Estimates for ideal, clean interfaces

{"compound": "cubic LaRh₂(100)/rhombohedral Ni₃Se₂(112̄0)", "method": "estimated r²SCAN+rVV10", "interface separation energy [J/m2]": 2.9}
{"compound": "I4/mcm KInTe2(110) on R3m InSe(0001)", "method": "estimated r²SCAN+rVV10", "interface separation energy [J/m2]": 0.2}
{"compound": "I4mm BaSrTi2O6(110) [perovskite (100)] on R-3m NaLuS2(10-14)", "method": "estimated r²SCAN+rVV10", "interface separation energy [J/m2]": 1.7}
{"compound": "hexagonal TaSi₂(0001)/rhombohedral Ga₂O₃(0001)", "method": "estimated r²SCAN+rVV10", "remark": "this method failed a lab check: work of separation", "interface separation energy [J/m2]": 1.8}
{"compound": "layered hexagonal MgMoN₂(0001)/monoclinic ZnV₂O₆(101̄)", "method": "estimated r²SCAN+rVV10", "interface separation energy [J/m2]": 2.4}
{"compound": "Zr(0001) on Pt-ended PtCoO2(0001) (delafossite structure)", "method": "estimated r²SCAN+rVV10", "remark": "this method has passed no lab check, and failed one on pairs that react", "work of interfacial separation per unit area [J/m2]": 6.9}
{"compound": "face-centered cubic Au(110)/B2 LiTl(110)", "method": "estimated r²SCAN+rVV10", "interface separation energy [J/m2]": 2.1}
{"compound": "P63/mmc Ti3Al(0001) on Pm-3m BaSnO3(100)", "method": "estimated r²SCAN+rVV10", "remark": "this method failed a lab check: work of separation", "interface separation energy [J/m2]": 3.8}